Values estimated by a neural network for possibly hypothetical materials.

When ML PdSe2 contacted by VS2 is calculated with ML-r2SCAN+rVV10 with HSE06 band edges (remark: this method failed a lab check), the electron barrier is 1.64 eV.

When the (10-2) surface of NaZr6Ti5N15 (C2/m) is calculated with ML-DFT-r2SCAN, the ionization energy is 4.74 eV.

We ran ML-DFT-HSE06 on NpS4SrTl2 (C2/c, monoclinic) and found that its electronic permittivity is 6.26.

We ran ML-r2SCAN with HSE06 band edges on C_O in O2Si (C2/c, monoclinic) (remark: further charges may be stable) and found that its transition level above valence band (0/-1) is 5.03 eV.

We ran ML-DFT-r2SCAN on Sr2MgBi2Sb3Pt5 (P1) and found that its energy of formation is -0.73 eV/atom.

When V_Te (q = 0) in BiLa2Te (R-3m, rhombohedral) (Te-rich limit) is calculated with ML-DFT-r2SCAN, the defect formation energy is 4.60 eV.

We ran an ML model of the study of adsorption in HSE06+D4 (starting from r2SCAN's structures) on BeCu2GeTe4(101) surface (I-4, tetragonal) and found that its adsorption energy of CO by HSE06+D4 is -0.97 eV.

When cubic CdF2(111)/tetragonal BaS3(001) is calculated with ML-r2SCAN+rVV10 with HSE06 band edges, the valence offset (film less substrate) is -3.49 eV.

When amorphous P37Ge28Si12Te17Se6 is calculated with ML-DFT-HSE06 (remark: a learned potential made the glass), the estimated gap without tail states is 1.55 eV.

When lanthanum vacancy diffusion in LaO8P2Rb3 (P-3m1, trigonal) (ion charge: 3, path: the easiest) is calculated with ML-r2SCAN on a learned potential's paths, the migration barrier is 2.20 eV.

When Sc3As5O12 (I-43m) is calculated with ML-DFT-r2SCAN, the mean electron mass is 3.6 m_e.

We ran ML-r2SCAN+rVV10 on BiGa2La5(112) surface (I4/mcm, tetragonal) and found that its work function is 2.76 eV.

We ran ML-r2SCAN+rVV10 on C6H16I4N2Pb (P21/c, monoclinic) and found that its hole mass is 0.50 m_e.

We ran ML-DFT-r2SCAN on AsLiO6Te (R3, rhombohedral) (temperature: 300) and found that its mean lattice thermal conductivity with one isotope of each element at 300 K by the Boltzmann equation in r2SCAN is 19.6 W/(m K).

We ran ML-DFT-r2SCAN on V_O (q = 0) in Ag4BaK2O14Os4 (P-62c, hexagonal) (O-rich limit) and found that its defect formation energy is 2.79 eV.

When Lu2O48YZr21 (P1, triclinic) is calculated with ML-DFT-r2SCAN, the shear modulus is 80 GPa.

When R32 Ni3Se2(10-11) on Pn-3m SiC2N4(100) is calculated with ML-r2SCAN+rVV10 (remark: this method failed a lab check), the work of separation is 0.68 J/m².

We ran ML-r2SCAN+rVV10 with HSE06 band edges on Cmcm CrB(021) on Fm-3m Rb2Te(111) (remark: this method failed a lab check) and found that its electron barrier is 0.25 eV.

When α-B6O(0001)/orthorhombic ZnSiN2(100) is calculated with ML-r2SCAN+rVV10 with HSE06 band edges, the valence offset (film less substrate) is 0.49 eV.

We ran ML-r2SCAN+rVV10 on C10H7BrN2 (P21/c, monoclinic) and found that its mean electron mass is 5.4 m_e.

We ran ML-r2SCAN+rVV10 on Ag5F13Hf2 (P-1, triclinic) and found that its mean electron mass is 0.60 m_e.

When the Al0.625Ga0.375As/CdS heterojunction (substrate: GaAs(001)) is calculated with ML-HSE06 with spin–orbit coupling (remark: this method failed a lab check), the hole barrier from the first layer into the second is 1.12 eV.

When a-TaYSiOxNy (Ta:Y:Si = 34:34:32, O:N = 63:37) is calculated with ML-DFT-r2SCAN (remark: a learned potential made the glass), the estimated gap with tail states is 2.85 eV.

We ran ML-r2SCAN with HSE06 band edges on Pt_Hf in HfN3P (C2/c, monoclinic) (growth conditions most conducive to defect formation) (remark: further charges may be stable) and found that its formation energy with Fermi level in mid gap is 5.24 eV.

When As_F in BaF7Ta (Pa-3, cubic) (growth conditions most conducive to defect formation) is calculated with ML-r2SCAN with HSE06 band edges (remark: further charges may be stable), the formation energy with Fermi level in mid gap is 2.64 eV.

When Cu2C5NH4SCl(010) surface (Pc, monoclinic) is calculated with ML-DFT-r2SCAN, the surface energy is 0.13 J/m2.

We ran ML-r2SCAN, quasi-harmonic to first order on N3SiY4 (P63/mmc, hexagonal) and found that its mean linear thermal expansion at 300 K by r2SCAN is 8.4 10⁻⁶/K.

We ran ML-DFT-r2SCAN on Ga2Ni4Sc2V (C2/m, monoclinic) and found that its shear modulus is 53 GPa.

We ran ML-DFT-r2SCAN on crystalline Zr3W on amorphous Al2O3 (remark: a learned potential made the glass) and found that its unrelaxed work of separation is 3.87 J/m².

When GdPd4(110) surface (I4/m, tetragonal) is calculated with ML-RPBE, the adsorption energy of H by RPBE is -0.45 eV.

We ran ML-r2SCAN+rVV10 with HSE06 band edges on P42/mnm RuO2(101) on P2/c YTaO4(001) (remark: this method failed a lab check) and found that its electron barrier is 2.80 eV.

When InNi4Pt (F-43m, cubic) is calculated with ML-DFT-r2SCAN, the plasma frequency is 4.59 eV.